A fitted model's guesses for known or invented materials.

magnesium on top of gallium nitride (0001)
functional: ML-r²SCAN
interfacial energy σ: -0.5 J m⁻²

tungsten monoboride on top of InAlAs2(001)
functional: ML-r²SCAN
interfacial energy σ: 2.0 J m⁻²

ZrCr2 on top of aluminum nitride (10-10)
functional: ML-r²SCAN
interfacial energy σ: 2.0 J m⁻²

Nb2AlC on top of aluminum arsenide (001)
functional: ML-r²SCAN
interfacial energy σ: 0.9 J m⁻²

MoRh3 on GaP(001)
functional: ML-r²SCAN
interfacial energy σ: 0.4 J m⁻²

dinickel germanide on top of silicon(111), with interfacial Bi
functional: ML-r²SCAN
interfacial energy σ: 0.5 J m⁻²

CoSn2 on c-BN(001)
functional: ML-r²SCAN
interfacial energy σ: 4.6 J m⁻²

VB on Si(111), with segregated Sb
functional: ML-r²SCAN
interfacial energy σ: 1.9 J m⁻²

Ni4B3 on top of cadmium telluride (110)
functional: ML-r²SCAN
interfacial energy σ: 1.3 J m⁻²

Ni4B3 on top of InAlP2(001)
functional: ML-r²SCAN
interfacial energy σ: 1.1 J m⁻²

ZrRu2 on top of cadmium selenide (10-10)
functional: ML-r²SCAN
interfacial energy σ: 0.3 J m⁻²

titanium carbide on top of gallium phosphide (110)
functional: ML-r²SCAN
interfacial energy σ: 0.5 J m⁻²

TaCr2 on top of InAlP2(110)
functional: ML-r²SCAN
interfacial energy σ: 0.9 J m⁻²

dinickel phosphide on top of AlGaN2(0001)
functional: ML-r²SCAN
interfacial energy σ: 1.3 J m⁻²

Ti2Ga on top of zinc oxide (10-10)
functional: ML-r²SCAN
interfacial energy σ: -2.1 J m⁻²

niobium disilicide on top of zinc oxide (10-10)
functional: ML-r²SCAN
interfacial energy σ: 1.3 J m⁻²

Zr5Si3 on H-terminated diamond(001)
functional: ML-r²SCAN
interfacial energy σ: 2.1 J m⁻²

palladium on top of germanium(110)
functional: ML-r²SCAN
interfacial energy σ: -2.8 J m⁻²

tungsten monoboride on top of 6H-SiC(000-1)
functional: ML-r²SCAN
interfacial energy σ: 2.4 J m⁻²

Nb4N5 on top of aluminum arsenide (110)
functional: ML-r²SCAN
interfacial energy σ: 1.5 J m⁻²

barium monosilicide on top of zinc selenide (001)
functional: ML-r²SCAN
interfacial energy σ: -1.7 J m⁻²

lead on top of O-terminated diamond(100)
functional: ML-r²SCAN
interfacial energy σ: -1.8 J m⁻²

V3Sn on top of In2AsP(110)
functional: ML-r²SCAN
interfacial energy σ: 0.5 J m⁻²

La3Sn7 on AlGaSb2(001)
functional: ML-r²SCAN
interfacial energy σ: 0.0 J m⁻²